Machine-learning estimates, not calculations

ML-predicted r2SCAN+rVV10 predicts that NaMgF₃(010) deposited on TbN(100) has a work of separation of 0.89 J/m².
ML-predicted r2SCAN+rVV10 gives ZrCoBi(110) deposited on Si(110) a work of separation of 2.4 J/m².
ML-predicted r2SCAN+rVV10 gives Li(110) deposited on SnTe(100) (remark: this method failed a lab check: work of separation) a work of separation of 1.26 J/m².
ML-predicted r2SCAN+rVV10 predicts that YMg(110) deposited on ZrN(100) has a work of separation of 2.24 J/m².
ML-predicted r2SCAN+rVV10 gives rhombohedral BaTiO₃(11-20) deposited on Sr₃Sn₂O₇(100) a work of separation of 0.7 J/m².
ML-predicted r2SCAN+rVV10 predicts that MnPt(110) deposited on Co₂Si(100) has a work of separation of 4.27 J/m².
ML-predicted r2SCAN+rVV10 predicts that Ta₃N₅(110) deposited on tetragonal BaTiO₃(110) has a work of separation of 1.63 J/m².
ML-predicted r2SCAN+rVV10 gives Fm-3m Ir2P(110) on R-3m Bi2Te2Se(0001) (remark: this method failed a lab check: work of separation) a work of separation of 1.09 J/m².